Machine-learning estimates, not calculations

ML-r²SCAN+rVV10 predicts that BaTiO3(210) (P4mm) grown on ZnFe2O4(110) (Fd-3m) has an ideal work of separation of 1.56 J/m².
ML-r²SCAN+rVV10 predicts that P63/mmc Nb2GaC(0001) on F-43m GaAs(111)A (remark: this method failed a lab check: work of separation) has an ideal work of separation of 3.06 J/m².
ML-r²SCAN+rVV10 predicts that the Pb(111)/TaC(001) interface (remark: this method has passed no lab check, and failed one on pairs that react) has an ideal work of separation of 1.01 J/m².
ML-r²SCAN+rVV10 predicts that Fe4N(100) (Pm-3m) grown on Ir(111) (Fm-3m) has an ideal work of separation of 5.78 J/m².
ML-r²SCAN+rVV10 predicts that TiB(001) (Pnma) grown on LaMg(100) (Pm-3m) has an ideal work of separation of 3.05 J/m².
ML-r²SCAN+rVV10 predicts that Gd3BiO3(100) (C2/m) grown on BaZnOS(010) (Cmcm) has an ideal work of separation of 0.97 J/m².
ML-r²SCAN+rVV10 predicts that the Ga(010)/BeAl2O4(100) interface (remark: this method failed a lab check: a work of adhesion's change between two substrates) has an ideal work of separation of 1.37 J/m².
ML-r²SCAN+rVV10 predicts that LaMg(100) (Pm-3m) grown on FeCo(110) (Pm-3m) has an ideal work of separation of 3 J/m².
ML-r²SCAN+rVV10 predicts that Zr3Si(100) (P42/n) grown on LiPb(10-11) (R-3m) has an ideal work of separation of 2.22 J/m².
ML-r²SCAN+rVV10 predicts that P63/mmc Sr(10-11) on P-6m2 NbN(10-12) has an ideal work of separation of 2.57 J/m².
ML-r²SCAN+rVV10 predicts that HfO2(001) (P42/nmc) grown on CaGa2As2(10-14) (R-3m) has an ideal work of separation of 0.59 J/m².
ML-r²SCAN+rVV10 gives PtAs2(110) (Pa-3) grown on CuAlO2(01-12) (R-3m) an ideal work of separation of 0.8 J/m².